Estimated by a model fitted to DFT

Formula  Symmetry  Case  Theory  Remark  Result
2H-AlN  -  N-site Cl complexed with the C interstitial  estimated HSE06  shallow levels aren't counted  (+/0) level's depth below the conduction band minimum 3.2 eV
diamond cubic Si  Fd-3m  S on Si's site next to interstitial Li  estimated HSE06  shallow levels aren't counted  (+/0) level's depth below the conduction band minimum 0.09 eV
monoclinic HfO$_{2}$  P2$_{1}$/c  Hf-site Cd complexed with Hf-site Fe  surrogate HSE06  shallow levels aren't counted  (-/2-) level's depth below the conduction band minimum 4.34 eV
4H-SiC  P6$_{3}$mc  C-site Cl complexed with Si-site Sn  ML-estimated HSE06  shallow levels aren't counted  (3+/2+) level's depth below the conduction band minimum 1.51 eV